Surrogate-model predictions

estimated r2SCAN+rVV10 gives CuAl (001)/LiNbO₂ (0001) (remark: this method failed a lab check: work of separation) a work of separation of 0.97 J m-2.
estimated r2SCAN+rVV10 gives CuS (0001)/hexagonal GaN (0001)A (remark: this method failed a lab check: work of separation) a work of separation of 1.95 J m-2.
estimated r2SCAN+rVV10 gives Ir (001)/GeO₂ (0001) (quartz type) (remark: this method failed a lab check: a work of adhesion's change between two substrates) a work of separation of 0.52 J m-2.
estimated r2SCAN+rVV10 predicts that ErMg (111)/AlN (0001)A (remark: this method failed a lab check: work of separation) has a work of separation of 3.4 J m-2.
estimated r2SCAN+rVV10 gives Fm-3m Al(100) on Fm-3m CoSi2(111) a work of separation of 2.32 J m-2.
estimated r2SCAN+rVV10 gives Ru (0001)/Nb-terminated 211 MAX-type Nb₂AlC (0001) (remark: this method has passed no lab check, and failed one on pairs that react) a work of separation of 5.87 J m-2.
estimated r2SCAN+rVV10 gives CuZn(110) on NbSi2(0001) (C40 structure) (remark: this method has passed no lab check, and failed one on pairs that react) a work of separation of 3.15 J m-2.
estimated r2SCAN+rVV10 predicts that Fe₃O₄ (100)/HoRh (111) has a work of separation of 2.94 J m-2.
estimated r2SCAN+rVV10 predicts that Ta₄N₅ (001)/AgSbF₆ (100) (remark: this method failed a lab check: work of separation) has a work of separation of 2.77 J m-2.
estimated r2SCAN+rVV10 predicts that V₃Ge (110)/PtIn₂ (110) has a work of separation of 3.26 J m-2.
estimated r2SCAN+rVV10 gives LaRu₂ (111)/HfB₂ (0001) a work of separation of 4.79 J m-2.
estimated r2SCAN+rVV10 predicts that Co₂FeAl (111)/Pd₇Se₄ (010) has a work of separation of 3.37 J m-2.